Learned estimates of DFT results.

ZnMnZrS4 in Imma, (101) surface by ML-BEEF-vdW, on RPBE's structures -> adsorption energy ΔE_H calculated with the BEEF-vdW functional 0.12 eV
PdGe(101) contact to Ba₄As₂O(110) by ML-r²SCAN+rVV10 with HSE06 band edges (remark: this method failed a lab check) -> ΦBn 0.81 eV
Tl(0001) on a LaOBr(001) substrate by ML-r²SCAN+rVV10 with HSE06 band edges -> ΦBn 1.00 eV
Hf(0001) on a BaO-terminated BaSnO₃(001) substrate by ML-r²SCAN+rVV10 (remark: this method failed a lab check) -> ideal work of separation 1.48 J/m2
Ge₅₃Re (1 0 0) surface in F4̄3m by ML-RPBE -> adsorption energy of atomic nitrogen at the GGA-RPBE level 0.69 eV
B₁₃C₂(011̄2) contact to Ca₂Ge(001) by ML-r²SCAN+rVV10 with HSE06 band edges (remark: this method failed a lab check) -> ΦBn 0.74 eV
NdIG (Fe₅Nd₃O₁₂) by ML-HSE06 hybrid DFT (remark: 4f levels left out) -> predicted electronic band gap 3.27 eV
Ca₆CuLa₃Sr₂ (1 0 0) surface in Cmcm by ML-r2SCAN meta-GGA -> work function Φ 2.73 eV
B₄Ga₃O₁₂Tm in R3 by ML-r2SCAN meta-GGA -> electronic part of the relative permittivity (εel) 3.32
ZrO₂ with a crystalline NiOs overlayer, interfacial oxygen 7 nm⁻² by ML-r2SCAN meta-GGA (remark: a learned potential made the glass; this method failed a lab check) -> metal gate effective work function 5.34 eV
LiSrSb in P63/mmc, (10-10) surface by ML-r²SCAN+rVV10 -> ionization potential 3.35 eV
Al₂CoInP₄ (1 0 2) surface in I4̄ by ML-r²SCAN+rVV10 -> surface energy γ 1.15 J/m2
CuAlTe₂(110) on a Si(100) substrate by ML-r²SCAN+rVV10 (remark: this method failed a lab check) -> ideal work of separation 1.27 J/m2
In(101) on MgF2(101) (rutile structure) by ML-r²SCAN+rVV10 (remark: this method failed a lab check) -> ideal work of separation 0.32 J/m2
AlC₇PrSiTi₂ in C2/m by ML-r2SCAN meta-GGA -> orientation-averaged linear expansion coefficient α(300 K) 5.9 10⁻⁶/K
amorphous Ge18Sb12S70 by an ML model of a learned potential -> specific mass 2.87 g/cc
1L-PtS₂ contacted by CuZn(110) by ML-r²SCAN+rVV10 -> unrelaxed work of separation W_sep 0.99 J/m2
film of ZrOs₂ on BeTe(001) by ML-r2SCAN meta-GGA -> interfacial energy per unit area (γ_int) 0.88 J/m2
RuFe2 in P6/mmm by ML-r2SCAN meta-GGA -> shear modulus G 86 GPa
Rh5Pb2O12 in C2/m, (010) surface by ML-r2SCAN meta-GGA -> surface energy γ 0.84 J/m2
Ba₃Mn₂O₉Tc in R3m by ML-r²SCAN+U (remark: without LO-TO splitting) -> highest-frequency Γ mode without LO–TO splitting 737 cm-1
Pb₃Se₄ (0 0 1) surface in C2/m by ML-r2SCAN meta-GGA -> surface energy γ 0.17 J/m2
AuIn₃Li₂Pd₂Ti₃ (1 0 0) surface in I4̄m2 by ML-r2SCAN meta-GGA -> surface energy γ 1.57 J/m2
GaPd4Se2 in P63/mmc by ML-r²SCAN+rVV10 -> orientation-averaged linear expansion coefficient α(300 K) 13.7 10⁻⁶/K
Te₃Zr in P2₁/m by ML-r²SCAN+rVV10 (remark: without LO-TO splitting) -> highest-frequency Γ mode without LO–TO splitting 217 cm-1
film of MgCu₂ on ZnO(101̄0) by ML-r²SCAN with HSE06 band edges (remark: this method failed a lab check) -> ΦBn -0.06 eV
Cl₂O₈Sr in Fddd by ML-r2SCAN meta-GGA (remark: without LO-TO splitting) -> highest-frequency Γ mode without LO–TO splitting 1226 cm-1
CoSO4 in Pmn21, (120) surface, from the bulk band edges by ML-HSE06 hybrid DFT -> ionization potential 8.84 eV
film of Ti₂N on diamond(111) by ML-r2SCAN meta-GGA -> interfacial energy per unit area (γ_int) 3.16 J/m2
AgGa₄Ru₉Sc₁₄ in P4̄3m by ML-r2SCAN meta-GGA -> compression modulus 128 GPa
Al₁₄CuGa in P6̄m2 by ML-r2SCAN meta-GGA -> compression modulus 91 GPa
Ca₃Mg₃O₁₂Te₂ (112̄6) surface in R3 by ML-r²SCAN+rVV10 -> ionization potential 5.26 eV